Machine-learning estimates, not calculations

compound	theory	remark	separation work [J/m²]
LaZn(111) grown on CoSi(111)	ML-r2SCAN+rVV10	-	3.05
ScSb(100) grown on Al5C3N(0001)	ML-r2SCAN+rVV10	this method failed a lab check: work of separation	0.7